Neural-network predictions (not simulated directly):

ML-r2SCAN run on Ca3La2YAl6 (R3) finished: bulk/shear modulus ratio = 1.52
ML-r2SCAN run on Nb4YNi (R-3m) finished: cohesive energy = 5.74 eV/atom